Surrogate-model predictions

α-W(110)/orthorhombic SrSnO3(010) by estimated r2SCAN+rVV10 (remark: this method failed a lab check: work of separation) => work of separation per unit area 3.01 J/m2
Pt3Sn(111) on Sn-ended Ti2SnC(0001) (211 MAX structure) by estimated r2SCAN+rVV10 (remark: this method has passed no lab check, and failed one on pairs that react) => interface separation energy 2.55 J/m2